Machine-learning estimates, not calculations

When orthorhombic TiSi(110)/rhombohedral Ni$_3$C(11-23) is calculated with ML-estimated r2SCAN+rVV10, the work of separation (WoS) is 3.85 J/m².